Values estimated by a neural network for materials that may not exist.

ML-r²SCAN+rVV10 run on amorphous Te61Si19Ti12Al8 oxide (remark: a learned potential made the glass) finished: density = 4.6 g/cm³
ML-DFT-r2SCAN run on melt-quenched amorphous 72.2ZrO2-11.1La2O3-16.7HfO2 (mol%) (remark: a learned potential made the glass) finished: static dielectric constant = 24